Estimated by a model fitted to DFT

1. P-3m1 MgBe2N2(0001) on P-3m1 La2O3(0001): ML-predicted r2SCAN+rVV10 work of separation 0.94 J/m²
2. hexagonal BeO (10-10) with a cubic HoTl (111) overlayer: ML-predicted r2SCAN+rVV10 (remark: this method failed a lab check: work of separation) work of separation 1.41 J/m²
3. zinc-blende ZnTe (110) with a cubic BaZrO3 (100) overlayer: ML-predicted r2SCAN+rVV10 work of separation 0.5 J/m²
4. tetragonal Ba3In2O6 (001) with a monoclinic Ga2O3 (100) overlayer: ML-predicted r2SCAN+rVV10 work of separation 0.85 J/m²
5. trigonal CaMg2N2 (0001) with a hexagonal Nb3S4 (10-10) overlayer: ML-predicted r2SCAN+rVV10 (remark: this method failed a lab check: work of separation) work of separation 1.68 J/m²
6. Pm-3m ZrRh3(110) on Pnma Sr3SiO(100): ML-predicted r2SCAN+rVV10 (remark: this method failed a lab check: work of separation) work of separation 2.55 J/m²
7. hexagonal Pd2Si (11-21) with a monoclinic Pt3Si (11-1) overlayer: ML-predicted r2SCAN+rVV10 work of separation 3.17 J/m²
8. orthorhombic CaAg (010) with a cubic SrMg (110) overlayer: ML-predicted r2SCAN+rVV10 work of separation 0.93 J/m²
9. Cmcm CaPtO3(110) on Fd-3m MgSc2S4(110): ML-predicted r2SCAN+rVV10 work of separation 2.31 J/m²
10. I4/mcm TlSe(100) on Ibam Ba2ZnSb2(110): ML-predicted r2SCAN+rVV10 work of separation 0.9 J/m²
11. Fm-3m Th(111) on I41/a HfGeO4(112): ML-predicted r2SCAN+rVV10 (remark: this method failed a lab check: work of separation) work of separation 3.05 J/m²
12. tetragonal Bi2O2Te (101) with a cubic ZrO2 (111) overlayer: ML-predicted r2SCAN+rVV10 work of separation 0.41 J/m²